Surrogate-model predictions

compound & space group & case & method & remark & result \\
\hline
gallium phosphide & - & indium–selenium complex (In$_{Ga}$–Se$_{P}$) & estimated DFT-HSE06 & - & binding energy (neutral pair from neutral constituents, isolated defects minus complex) 0.03 eV \\
C & Fd-3m & Al on C's site next to Cl on C's site & ML-estimated DFT-HSE06 & - & binding energy (Fermi level in the middle of the gap, isolated defects minus complex) 2.94 eV \\
cubic boron arsenide & F$\bar{4}$3m & manganese–vacancy complex (Mn$_{B}$–v$_{As}$) & surrogate DFT-HSE06 & - & binding energy (neutral pair from neutral constituents, isolated defects minus complex) 1.94 eV \\
c-boron nitride & - & indium–boron complex (In$_{B}$–B$_{i}$) & surrogate DFT-HSE06 & - & binding energy ((In$_{B}$-B$_{i}$)$^{0}$ formed from In$_{B}^{0}$ + B$_{i}^{0}$, isolated defects minus complex) 1.04 eV \\
m-hafnium oxide & - & yttrium–vacancy complex (Y$_{Hf}$–v$_{Hf}$) & ML-predicted DFT-HSE06 & - & binding energy (Fermi level at the host's own trapped hole's level, isolated defects minus complex) 0.16 eV \\
rutile tin dioxide & P4$_2$/mnm & interstitial bismuth (Bi$_{i}$) diffusion, 1+ charge state & ML-estimated DFT-HSE06 & - & migration barrier 1 eV \\
wurtzite AlN & P63mc & Hf on Al's site next to Ta on Al's site & ML-predicted DFT-HSE06 & shallow levels aren't counted & E(+2/+1) - E$_{VBM}$ 3.47 eV \\
tetragonal strontium titanate & - & sulfur–chlorine complex (S$_{O}$–Cl$_{i}$) & ML-DFT-HSE06 & shallow levels aren't counted & E(+1/0) - E$_{VBM}$ 1.82 eV \\
monoclinic zirconia & - & iron–nitrogen complex (Fe$_{Zr}$–N$_{O}$) & estimated DFT-HSE06 & shallow levels aren't counted & E(+3/+2) - E$_{VBM}$ 1.63 eV \\
nickel & - & v$_{Ni}$-mediated Pt$_{Ni}$ diffusion & surrogate DFT-r2SCAN & - & migration barrier 1.44 eV \\
alpha-alumina & R$\bar{3}$c & potassium–magnesium complex (K$_{Al}$–Mg$_{Al}$) & ML-estimated DFT-HSE06 & - & binding energy ((K$_{Al}$-Mg$_{Al}$)$^{-3}$ formed from K$_{Al}^{-2}$ + Mg$_{Al}^{-1}$, isolated defects minus complex) -0.85 eV \\
rhombohedral lanthanum aluminate & - & iron–nickel complex (Fe$_{La}$–Ni$_{La}$) & estimated DFT-HSE06 & shallow levels aren't counted & E(+2/+1) - E$_{VBM}$ 0.48 eV \\